compound & functional & remark & static dielectric constant \\
\hline
amorphous titanium zinc silicon oxynitride (Zn/(Ti+Zn+Si) = 0.33, Si/(Ti+Zn+Si) = 0.21, N/(N+O) = 0.42) & ML-r2SCAN & a learned potential made the glass & 20.2 \\
a-Se$_{0.59}$Te$_{0.23}$Si$_{0.18}$ & ML-r2SCAN & a learned potential made the glass & 10.6 \\
amorphous Se39Sn24Ta19Ge18 oxide & ML-r2SCAN & a learned potential made the glass & 11.2 \\
a-Ta$_{0.59}$W$_{0.2}$Al$_{0.17}$Ti$_{0.04}$O$_{2.41}$ & ML-r2SCAN & a learned potential made the glass & 13.9 \\
amorphous zirconium oxynitride (N/(N+O) = 0.46) & ML-r2SCAN & a learned potential made the glass & 29.5 \\
amorphous hafnium yttrium zirconium germanium oxynitride (Y/(Hf+Y+Zr+Ge) = 0.31, Zr/(Hf+Y+Zr+Ge) = 0.2, Ge/(Hf+Y+Zr+Ge) = 0.14, N/(N+O) = 0.26) & ML-r2SCAN & a learned potential made the glass & 20.7 \\
amorphous silicon aluminum oxynitride (Al/(Si+Al) = 0.14, N/(N+O) = 0.73) & ML-r2SCAN & a learned potential made the glass & 7.9 \\
amorphous tantalum scandium zirconium yttrium oxynitride (Sc/(Ta+Sc+Zr+Y) = 0.15, Zr/(Ta+Sc+Zr+Y) = 0.1, Y/(Ta+Sc+Zr+Y) = 0.09, N/(N+O) = 0.13) & ML-r2SCAN & a learned potential made the glass & 21.7 \\
amorphous Sr80La20 oxynitride with 11% N & ML-r2SCAN & a learned potential made the glass & 16.7 \\
a-Ge$_{0.59}$Hf$_{0.22}$La$_{0.19}$O$_{1.91}$ & ML-r2SCAN & a learned potential made the glass & 12.7 \\
a-S$_{0.55}$Sb$_{0.17}$Ti$_{0.16}$Te$_{0.12}$ & ML-r2SCAN & a learned potential made the glass & 24.2 \\
amorphous Mg71Ge13Al10Zn6 oxide & ML-r2SCAN & a learned potential made the glass & 10.0 \\